Surrogate-model predictions

At the ML-estimated r2SCAN+rVV10 level, the orthorhombic MgGeN2(100)/trigonal BaMg2P2(10-11) interface shows a work of interfacial separation of 1.05 J/m².